Neural-network predictions for materials that may not exist (not first-principles results)

[ML-r2SCAN meta-GGA] Ca2Ir4AgGa3 (Pmma): G = 44 GPa
[ML-r2SCAN+U] GeTa2O7 (C2/c): heat of formation = -2.7 eV/atom
[ML-HSE06+SOC] interface of In0.9375Ga0.0625As0.5P0.5 with Al0.5625Ga0.4375Sb, (110) orientation, at the in-plane lattice constant of AlAs0.5Sb0.5 (remark: this method failed a lab check): E_v(first layer) - E_v(second layer) = -0.8 eV
[ML-RPBE] Ir2HgAs2 (I4/mmm), (101) face: RPBE ΔE_ads(*N) = 1.2 eV
[ML-r2SCAN+rVV10 with HSE06 band edges] monoclinic Ni3Sn4(001) on monoclinic LuTaO4(010) (remark: this method failed a lab check): Schottky barrier Φ_n = 0.9 eV
[ML-r2SCAN+rVV10] Hf23S44Te33 glass (remark: a learned potential made the glass): ΔE_f = -0.8 eV/atom
[ML-r2SCAN meta-GGA] La0.46Zr0.34Y0.11Zn0.09O1.625 glass (remark: a learned potential made the glass): zero-frequency dielectric constant = 24
[ML-r2SCAN+rVV10 with HSE06 band edges] Cu(111)/Ca-terminated CaTiO3(010) interface: Schottky barrier Φ_n = 1.2 eV
[ML-r2SCAN+rVV10] Pb13H21Cl2Ir (P-1): average electron effective mass = 0.5 mₑ
[ML-r2SCAN meta-GGA] Ti2V3Si (P6_3/mmc), (10-10) face: workfunction = 4.1 eV
[ML-HSE06 hybrid DFT] amorphous Ge28As11Si16Se45 (remark: a learned potential made the glass): predicted electronic band gap ignoring tail states = 1.9 eV
[ML-r2SCAN meta-GGA] PdAlO(BO3) (Pnma): static dielectric constant = 9